Estimated by a model fitted to DFT

{"formula": "polar orthorhombic HfO₂", "sg": "Pca2₁", "case": "interstitial Cr atom neighboring Br incorporated on the O sublattice", "xc": "ML-estimated DFT-HSE06", "remark": "shallow levels aren't counted", "transition level above valence band (-2/-3) [eV]": 5.52}
{"formula": "zinc blende BN", "case": "interstitial Cr (Crᵢ) diffusion, 2+ charge state", "xc": "surrogate DFT-HSE06", "migration barrier [eV]": 1.83}